Learned estimates of DFT results:

With ML-HSE06 with spin–orbit coupling, we obtain for the In0.25Al0.75As0.5625P0.4375/Zn0.3125Cd0.6875S0.9375Se0.0625 heterojunction, coherently strained to (001)-oriented InP (remark: this method failed a lab check) a hole barrier from the first layer into the second of 0.89 eV.

Calculations on the In0.625Ga0.375As0.875Sb0.125/Zn0.0625Cd0.9375S0.625Se0.375 heterojunction, coherently strained to (001)-oriented InP with ML-HSE06 with spin–orbit coupling (remark: this method failed a lab check) yield a hole barrier from the first layer into the second of 1.29 eV.

Calculations on the GaSb0.6875As0.3125/MgSe0.75S0.25 heterojunction, coherently strained to (001)-oriented InP with ML-HSE06 with spin–orbit coupling (remark: this method failed a lab check) yield a hole barrier from the first layer into the second of 2.46 eV.

With ML-HSE06 with spin–orbit coupling, we obtain for the Al0.5In0.5P/In0.5Al0.5As0.75P0.25 heterojunction, coherently strained to (001)-oriented InAs (remark: this method failed a lab check) a hole barrier from the first layer into the second of -0.16 eV.

Calculations on AlAs/Zn0.5625Mg0.4375S0.75Te0.25 on InP(001) with ML-HSE06 with spin–orbit coupling (remark: this method failed a lab check) yield a hole barrier from the first layer into the second of 0.56 eV.

With ML-HSE06 with spin–orbit coupling, we obtain for the In0.625Al0.375As0.4375Sb0.5625/Ga0.375In0.625As heterojunction, coherently strained to (001)-oriented InAs (remark: this method failed a lab check) a hole barrier from the first layer into the second of 0.19 eV.

Calculations on the Ga0.0625In0.9375As/In0.25Al0.75As0.6875Sb0.3125 heterojunction, coherently strained to (001)-oriented GaSb with ML-HSE06 with spin–orbit coupling (remark: this method failed a lab check) yield a hole barrier from the first layer into the second of -0.05 eV.

Calculations on Zn0.375Mg0.625S0.4375Te0.5625/InP on InP(001) with ML-HSE06 with spin–orbit coupling (remark: this method failed a lab check) yield a hole barrier from the first layer into the second of -0.16 eV.

Calculations on the Ga0.6875Al0.3125As/AlP0.8125As0.1875 heterojunction, coherently strained to (001)-oriented GaAs with ML-HSE06 with spin–orbit coupling (remark: this method failed a lab check) yield a hole barrier from the first layer into the second of 0.67 eV.

With ML-HSE06 with spin–orbit coupling, we obtain for the Zn0.625Hg0.375S/Ge0.40625Si0.59375 heterojunction, coherently strained to (001)-oriented Si0.25Ge0.75 (remark: this method failed a lab check) a hole barrier from the first layer into the second of -1.10 eV.

Calculations on the Ga0.0625In0.9375As/AlSb0.25As0.75 heterojunction, coherently strained to (110)-oriented Ge with ML-HSE06 with spin–orbit coupling (remark: this method failed a lab check) yield a hole barrier from the first layer into the second of 0.43 eV.

Calculations on the AlP0.25As0.75/AlAs0.6875P0.0625Sb0.25 heterojunction, coherently strained to (110)-oriented GaAs with ML-HSE06 with spin–orbit coupling (remark: this method failed a lab check) yield a hole barrier from the first layer into the second of -0.61 eV.

Calculations on the Al0.75In0.25P/GaP0.6875As0.3125 heterojunction, coherently strained to (001)-oriented GaAs with ML-HSE06 with spin–orbit coupling (remark: this method failed a lab check) yield a hole barrier from the first layer into the second of -0.64 eV.

Calculations on the Al0.3125In0.6875P/GaP0.4375As0.5625 heterojunction, coherently strained to (001)-oriented AlAs0.875Sb0.125 with ML-HSE06 with spin–orbit coupling (remark: this method failed a lab check) yield a hole barrier from the first layer into the second of -0.55 eV.

With ML-HSE06 with spin–orbit coupling, we obtain for the Al0.0625Ga0.9375As0.5P0.5/AlP0.4375As0.5625 heterojunction, coherently strained to (001)-oriented GaAs0.4375P0.5625 (remark: this method failed a lab check) a hole barrier from the first layer into the second of 0.50 eV.

Calculations on the In0.125Ga0.875As0.8125P0.1875/In0.0625Al0.9375As0.1875P0.8125 heterojunction, coherently strained to (110)-oriented In0.3375Al0.6625As with ML-HSE06 with spin–orbit coupling (remark: this method failed a lab check) yield a hole barrier from the first layer into the second of 0.67 eV.

Calculations on Al0.875Ga0.125N/In0.25Ga0.75N on Al0.375Ga0.625N(0001) with ML-HSE06 with spin–orbit coupling (remark: this method failed a lab check) yield a hole barrier from the first layer into the second of -0.90 eV.

Calculations on the Al0.6875In0.3125As/In0.1875Al0.8125As0.5P0.5 heterojunction, coherently strained to (001)-oriented GaAs with ML-HSE06 with spin–orbit coupling (remark: this method failed a lab check) yield a hole barrier from the first layer into the second of 0.42 eV.

With ML-HSE06 with spin–orbit coupling, we obtain for the GaAs/GaAs0.8125P0.0625Sb0.125 heterojunction, coherently strained to (001)-oriented GaAs (remark: this method failed a lab check) a hole barrier from the first layer into the second of -0.19 eV.

Calculations on the GaP0.5625As0.4375/AlP0.1875As0.8125 heterojunction, coherently strained to (110)-oriented GaP with ML-HSE06 with spin–orbit coupling (remark: this method failed a lab check) yield a hole barrier from the first layer into the second of 0.33 eV.

With ML-HSE06 with spin–orbit coupling, we obtain for the Hg0.1875Zn0.5Mg0.3125S0.25Te0.75/Cd0.75Mg0.25Se0.9375Te0.0625 heterojunction, coherently strained to (001)-oriented ZnTe (remark: this method failed a lab check) a hole barrier from the first layer into the second of 0.62 eV.

With ML-HSE06 with spin–orbit coupling, we obtain for the In0.1875Al0.8125As0.75P0.25/In0.6875Al0.1875Ga0.125As heterojunction, coherently strained to (001)-oriented GaP (remark: this method failed a lab check) a hole barrier from the first layer into the second of -0.64 eV.

With ML-HSE06 with spin–orbit coupling, we obtain for GaAs0.1875P0.3125Sb0.5/Al0.375Ga0.625P on GaAs(110) (remark: this method failed a lab check) a hole barrier from the first layer into the second of 1.07 eV.

With ML-HSE06 with spin–orbit coupling, we obtain for the In0.1875Ga0.8125As0.375Sb0.625/Al0.5Ga0.5As0.3125Sb0.6875 heterojunction, coherently strained to (001)-oriented InP (remark: this method failed a lab check) a hole barrier from the first layer into the second of 0.23 eV.